These calculated values have been blurred a little, so none is exact

* monoclinic HfO2, vacant Hf site beside Sn replacing a Hf atom: approximate HSE06 (remark: some electrons of Sn_Hf–v_Hf(-6) may be the host's own; Sn_Hf–v_Hf(-6) may not be converged; Sn_Hf–v_Hf can rearrange into a lower defect; the host may rearrange around Sn_Hf–v_Hf(-6); v_Hf(-4) may not be converged) binding energy (attraction positive) for Sn_Hf(-2) + v_Hf(-4) → Sn_Hf–v_Hf(-6) -1.35 eV
* diamond cubic Si (space group Fd-3m), substitutional Pt on the Si site paired with the H interstitial at nearest-neighbour distance: approximate HSE06 binding energy associated with Pt_Si(0) + H_i(+1) → Pt_Si–H_i(+1) 1.12 eV